Estimates, from a fitted model

For each compound: ML-estimated melting temperature T_m [K]; ML-estimated average atomic volume [Å³]; ML-estimated highest zone-centre phonon frequency [cm⁻¹]
Ag2Eu2SSe3: 1346 23.8 241
indium oxide InO2: 1816 11.99 755
Fe-Au compound FeAu2: 1341 15.63 194
CsI3Cl4: 402 35.8 282
Cs3Mo12PO40: 974 14.84 1130
Mo-Mn compound Mo5Mn22: 1569 13.04 302
CsInF4: 1141 18.09 514
lithium bismuth selenide Li3Bi2Se2 (C2/m): 909 22.9 306
chromium germanide Cr5Ge3: 1447 13.34 300
SbI5: 424 44.0 191
Tl3SbSe3: 624 29.5 204
cesium phosphide Cs3P: 752 43.2 168
Tb2Se3: 1941 24.7 212
Li2Fe3C3O10: 1182 10.05 1498
I4/mcm Li9Te6Bi: 1031 24.2 335
Tl2Ge(AsS3)2: 710 25.3 409
EuClBr: 1071 26.8 201
CoBr3: 503 26.4 276
VNi2Pb: 1332 14.25 204
Sb2RuO: 1290 19.30 442
cesium indium mercury iodide Cs2In2Hg3I14: 613 44.2 188
Al-Na compound Al5Na (P6/mmm): 874 20.3 373
F5W: 501 14.51 767
FeNi5: 1613 11.08 298